# Values estimated by a neural network for known or invented materials (not calculations)

Task: estimate the ML model of a dielectric-dependent hybrid with spin–orbit coupling result for the β-AlGaO3/β-In0.25Al0.75GaO3 heterojunction grown on β-Al1.25In0.5Ga0.25O3(−201) (remark: this method failed a lab check).
Answer: valence band lineup (β-AlGaO3 measured from β-Al0.75In0.25GaO3) -0.21 eV

Task: estimate the ML model of a dielectric-dependent hybrid with spin–orbit coupling result for the Sr0.5Pb0.5Hf0.5Sn0.5O3/Ca0.5Ba0.5HfO3 heterojunction grown on SrTiO3(001) (remark: this method failed a lab check).
Answer: valence band lineup (Sr0.5Pb0.5Hf0.5Sn0.5O3 measured from Ba0.5Ca0.5HfO3) 1.11 eV

Task: estimate the ML model of a dielectric-dependent hybrid with spin–orbit coupling result for the β-Ga1.25Al0.75O3/β-Al0.5In0.25Ga1.25O3 heterojunction grown on β-Al0.25In0.5Ga1.25O3(−201) (remark: this method failed a lab check).
Answer: valence band lineup (β-Al0.75Ga1.25O3 measured from β-Al0.5In0.25Ga1.25O3) -0.16 eV

Q: What does an ML model of a dielectric-dependent hybrid with spin–orbit coupling give for PbSnO3/CaZr0.75Ti0.25O3 on LSAT(001) (remark: this method failed a lab check)?
A: The valence band lineup (PbSnO3 measured from CaZr0.75Ti0.25O3) is 0.90 eV.

Task: estimate the ML model of a dielectric-dependent hybrid with spin–orbit coupling result for the Na0.5K0.5NbO3/Ca0.5Ba0.5ZrO3 heterojunction grown on KTa0.25Nb0.75O3(001) (remark: this method failed a lab check).
Answer: valence band lineup (K0.5Na0.5NbO3 measured from Ba0.5Ca0.5ZrO3) 0.45 eV

Q: What does an ML model of a dielectric-dependent hybrid with spin–orbit coupling give for the AgSb0.5Nb0.5O3/Ba0.5Ca0.5Sn0.75Ti0.25O3 heterojunction grown on SrHfO3(001) (remark: this method failed a lab check)?
A: The valence band lineup (AgNb0.5Sb0.5O3 measured from Ba0.5Ca0.5Sn0.75Ti0.25O3) is 0.80 eV.

Q: What does an ML model of a dielectric-dependent hybrid with spin–orbit coupling give for the KNb0.25Ta0.75O3/SrSnO3 heterojunction grown on PbZrO3(001) (remark: this method failed a lab check)?
A: The valence band lineup (KTa0.75Nb0.25O3 measured from SrSnO3) is 0.68 eV.

Q: What does an ML model of a dielectric-dependent hybrid with spin–orbit coupling give for the β-Al1.25In0.25Ga0.5O3/β-In0.25Al0.75GaO3 heterojunction grown on β-AlGaO3(−201) (remark: this method failed a lab check)?
A: The valence band lineup (β-Al1.25In0.25Ga0.5O3 measured from β-Al0.75In0.25GaO3) is -0.17 eV.

Task: estimate the ML model of a dielectric-dependent hybrid with spin–orbit coupling result for the β-Al1.25In0.5Ga0.25O3/β-In0.25Al0.75GaO3 heterojunction grown on β-Al0.5Ga1.5O3(−201) (remark: this method failed a lab check).
Answer: valence band lineup (β-Al1.25In0.5Ga0.25O3 measured from β-Al0.75In0.25GaO3) 0.08 eV

Q: What does an ML model of a dielectric-dependent hybrid with spin–orbit coupling give for the β-Ga1.5In0.5O3/β-Al0.5In0.25Ga1.25O3 heterojunction grown on β-Ga2O3(010) (remark: this method failed a lab check)?
A: The valence band lineup (β-In0.5Ga1.5O3 measured from β-Al0.5In0.25Ga1.25O3) is -0.05 eV.

Q: What does an ML model of a dielectric-dependent hybrid with spin–orbit coupling give for the β-Ga0.75Al1.25O3/β-Al0.25In0.5Ga1.25O3 heterojunction grown on β-AlGaO3(001) (remark: this method failed a lab check)?
A: The valence band lineup (β-Al1.25Ga0.75O3 measured from β-Al0.25In0.5Ga1.25O3) is -0.50 eV.

Q: What does an ML model of a dielectric-dependent hybrid with spin–orbit coupling give for the β-Ga1.25Al0.75O3/β-Ga1.75In0.25O3 heterojunction grown on β-Al0.75Ga1.25O3(001) (remark: this method failed a lab check)?
A: The valence band lineup (β-Al0.75Ga1.25O3 measured from β-In0.25Ga1.75O3) is -0.12 eV.

Task: estimate the ML model of a dielectric-dependent hybrid with spin–orbit coupling result for the Sr0.5Pb0.5Zr0.75Hf0.25O3/SrZrO3 heterojunction grown on LaInO3(001) (remark: this method failed a lab check).
Answer: valence band lineup (Sr0.5Pb0.5Zr0.75Hf0.25O3 measured from SrZrO3) 1.21 eV

Q: What does an ML model of a dielectric-dependent hybrid with spin–orbit coupling give for the Ca0.5Sr0.5TiO3/AgTaO3 heterojunction grown on AgNbO3(001) (remark: this method failed a lab check)?
A: The valence band lineup (Sr0.5Ca0.5TiO3 measured from AgTaO3) is -0.38 eV.

Task: estimate the ML model of a dielectric-dependent hybrid with spin–orbit coupling result for β-Al0.5In0.25Ga1.25O3/β-Al1.5Ga0.5O3 on β-Al1.5Ga0.5O3(−201) (remark: this method failed a lab check).
Answer: valence band lineup (β-Al0.5In0.25Ga1.25O3 measured from β-Al1.5Ga0.5O3) 0.63 eV

Q: What does an ML model of a dielectric-dependent hybrid with spin–orbit coupling give for the β-In0.25Al0.75GaO3/β-Ga0.5Al1.5O3 heterojunction grown on β-In0.25Ga1.75O3(010) (remark: this method failed a lab check)?
A: The valence band lineup (β-Al0.75In0.25GaO3 measured from β-Al1.5Ga0.5O3) is 0.15 eV.

Q: What does an ML model of a dielectric-dependent hybrid with spin–orbit coupling give for the Na0.5K0.5TaO3/SrSnO3 heterojunction grown on SrTiO3(001) (remark: this method failed a lab check)?
A: The valence band lineup (K0.5Na0.5TaO3 measured from SrSnO3) is 0.41 eV.

Q: What does an ML model of a dielectric-dependent hybrid with spin–orbit coupling give for the β-Al0.75In0.5Ga0.75O3/β-Al1.25In0.25Ga0.5O3 heterojunction grown on β-Al1.5Ga0.5O3(−201) (remark: this method failed a lab check)?
A: The valence band lineup (β-Al0.75In0.5Ga0.75O3 measured from β-Al1.25In0.25Ga0.5O3) is 0.45 eV.

Task: estimate the ML model of a dielectric-dependent hybrid with spin–orbit coupling result for the PbHfO3/Pb0.5Sr0.5HfO3 heterojunction grown on SrTiO3(001) (remark: this method failed a lab check).
Answer: valence band lineup (PbHfO3 measured from Sr0.5Pb0.5HfO3) 0.01 eV

Q: What does an ML model of a dielectric-dependent hybrid with spin–orbit coupling give for the LaScO3/SrHf0.25Zr0.75O3 heterojunction grown on SrHf0.75Ti0.25O3(001) (remark: this method failed a lab check)?
A: The valence band lineup (LaScO3 measured from SrZr0.75Hf0.25O3) is 0.54 eV.

Q: What does an ML model of a dielectric-dependent hybrid with spin–orbit coupling give for the BaTiO3/Pb0.5Sr0.5HfO3 heterojunction grown on BiScO3(001) (remark: this method failed a lab check)?
A: The valence band lineup (BaTiO3 measured from Sr0.5Pb0.5HfO3) is -0.52 eV.

Q: What does an ML model of a dielectric-dependent hybrid with spin–orbit coupling give for LaAl0.75Lu0.25O3/BaHf0.75Sn0.25O3 on BiScO3(001) (remark: this method failed a lab check)?
A: The valence band lineup (LaAl0.75Lu0.25O3 measured from BaHf0.75Sn0.25O3) is 0.73 eV.

Task: estimate the ML model of a dielectric-dependent hybrid with spin–orbit coupling result for KTa0.25Nb0.75O3/SrHf0.25Sn0.75O3 on KNbO3(001) (remark: this method failed a lab check).
Answer: valence band lineup (KTa0.25Nb0.75O3 measured from SrHf0.25Sn0.75O3) 0.62 eV

Q: What does an ML model of a dielectric-dependent hybrid with spin–orbit coupling give for the CaZrO3/AgNbO3 heterojunction grown on La0.5Y0.5Al0.5Sc0.5O3(001) (remark: this method failed a lab check)?
A: The valence band lineup (CaZrO3 measured from AgNbO3) is -1.32 eV.

Q: What does an ML model of a dielectric-dependent hybrid with spin–orbit coupling give for the Ba0.5Ca0.5Zr0.5Hf0.5O3/YScO3 heterojunction grown on PbHfO3(001) (remark: this method failed a lab check)?
A: The valence band lineup (Ba0.5Ca0.5Zr0.5Hf0.5O3 measured from YScO3) is -0.62 eV.

Q: What does an ML model of a dielectric-dependent hybrid with spin–orbit coupling give for the Pb0.5Ba0.5TiO3/KTaO3 heterojunction grown on NaTaO3(001) (remark: this method failed a lab check)?
A: The valence band lineup (Ba0.5Pb0.5TiO3 measured from KTaO3) is 1.32 eV.

Q: What does an ML model of a dielectric-dependent hybrid with spin–orbit coupling give for the Y0.5La0.5ScO3/PbTiO3 heterojunction grown on SrSnO3(001) (remark: this method failed a lab check)?
A: The valence band lineup (La0.5Y0.5ScO3 measured from PbTiO3) is -1.12 eV.

Task: estimate the ML model of a dielectric-dependent hybrid with spin–orbit coupling result for the NaSbO3/PbSnO3 heterojunction grown on SrTiO3(001) (remark: this method failed a lab check).
Answer: valence band lineup (NaSbO3 measured from PbSnO3) -1.38 eV

Q: What does an ML model of a dielectric-dependent hybrid with spin–orbit coupling give for the β-Al0.75In0.5Ga0.75O3/β-In0.5Al1.5O3 heterojunction grown on β-AlGaO3(−201) (remark: this method failed a lab check)?
A: The valence band lineup (β-Al0.75In0.5Ga0.75O3 measured from β-Al1.5In0.5O3) is 0.36 eV.

Task: estimate the ML model of a dielectric-dependent hybrid with spin–orbit coupling result for the LaIn0.5Al0.5O3/Bi0.5Y0.5ScO3 heterojunction grown on LaScO3(001) (remark: this method failed a lab check).
Answer: valence band lineup (LaAl0.5In0.5O3 measured from Y0.5Bi0.5ScO3) -0.87 eV

Task: estimate the ML model of a dielectric-dependent hybrid with spin–orbit coupling result for the β-AlGaO3/β-Ga2O3 heterojunction grown on β-Al0.75In0.5Ga0.75O3(001) (remark: this method failed a lab check).
Answer: valence band lineup (β-AlGaO3 measured from β-Ga2O3) -0.09 eV

Q: What does an ML model of a dielectric-dependent hybrid with spin–orbit coupling give for CaZrO3/KTaO3 on SrSnO3(001) (remark: this method failed a lab check)?
A: The valence band lineup (CaZrO3 measured from KTaO3) is -0.39 eV.